{"formula": "single-layer HfS2 supported on VN(100)", "xc": "ML-r2SCAN+rVV10 with HSE06 band edges", "remark": "this method failed a lab check", "electron Schottky barrier [eV]": 0.3}